# Estimates from a network trained on simulations for known or invented materials

ML-r2SCAN run on Ga2AsSb(001) contacted by Nb3Rh finished: specific interfacial energy = 0.56 J m⁻²
ML-r2SCAN run on β-Ga2O3(-201) contacted by WIr3 finished: specific interfacial energy = 2.58 J m⁻²
ML-r2SCAN run on CdS(0001) contacted by WB finished: specific interfacial energy = 1.64 J m⁻²
ML-r2SCAN run on β-Ga2O3(001) contacted by TiRu finished: specific interfacial energy = -0.61 J m⁻²
ML-r2SCAN run on NiGe on β-Ga2O3(-201) finished: specific interfacial energy = 1.50 J m⁻²
ML-r2SCAN run on GaN(10-10) contacted by TaNi2 finished: specific interfacial energy = 1.56 J m⁻²
ML-r2SCAN run on Si(111) contacted by VRh finished: specific interfacial energy = -0.83 J m⁻²
ML-r2SCAN run on Nb on BeTe(001) finished: specific interfacial energy = 0.72 J m⁻²
ML-r2SCAN run on ZnO(000-1) contacted by HfMo2 finished: specific interfacial energy = -3.87 J m⁻²
ML-r2SCAN run on TiP on diamond(110) finished: specific interfacial energy = 3.93 J m⁻²
ML-r2SCAN run on AlN(000-1) contacted by VSi2 finished: specific interfacial energy = 2.73 J m⁻²
ML-r2SCAN run on β-Ga2O3(010) contacted by ScSi finished: specific interfacial energy = -2.23 J m⁻²
ML-r2SCAN run on H-terminated diamond(001) contacted by RuGa finished: specific interfacial energy = 1.40 J m⁻²
ML-r2SCAN run on InAlAs2(001) contacted by Zr3Ga2 finished: specific interfacial energy = -0.28 J m⁻²
ML-r2SCAN run on CdZnTe2(110) contacted by TiIr3 finished: specific interfacial energy = 1.16 J m⁻²
ML-r2SCAN run on GaP(001) contacted by Pd finished: specific interfacial energy = -1.42 J m⁻²
ML-r2SCAN run on HfC on CdZnTe2(110) finished: specific interfacial energy = 1.05 J m⁻²
ML-r2SCAN run on ZnO(000-1) contacted by Ni finished: specific interfacial energy = 1.80 J m⁻²
ML-r2SCAN run on GaAs(001) contacted by Ti5Te4 finished: specific interfacial energy = 0.26 J m⁻²
ML-r2SCAN run on Ca5Ge3 on BP(001) finished: specific interfacial energy = 0.23 J m⁻²
ML-r2SCAN run on 4H-SiC(0001) contacted by Zr3Ir finished: specific interfacial energy = 0.67 J m⁻²
ML-r2SCAN run on ZnS(110) contacted by Pt2Si finished: specific interfacial energy = 1.29 J m⁻²
ML-r2SCAN run on 3C-SiC(110) contacted by Ni2In3 finished: specific interfacial energy = 2.31 J m⁻²
ML-r2SCAN run on PtAl2 on Cd2SeTe(110) finished: specific interfacial energy = 0.77 J m⁻²
ML-r2SCAN run on IrSn on CdTe(001) finished: specific interfacial energy = 0.81 J m⁻²
ML-r2SCAN run on YNi3 on InP(110) finished: specific interfacial energy = -0.65 J m⁻²
ML-r2SCAN run on AlGaSb2(110) contacted by Co finished: specific interfacial energy = 1.51 J m⁻²
ML-r2SCAN run on GaN(0001) contacted by PdGa5 finished: specific interfacial energy = 1.00 J m⁻²
ML-r2SCAN run on AlSb(001) contacted by Ga finished: specific interfacial energy = 0.52 J m⁻²
ML-r2SCAN run on Ge(001) contacted by V2AlC finished: specific interfacial energy = 0.84 J m⁻²
ML-r2SCAN run on GaN(0001) contacted by Ru finished: specific interfacial energy = 2.34 J m⁻²
ML-r2SCAN run on Pd2Ge on c-BN(110) finished: specific interfacial energy = 4.07 J m⁻²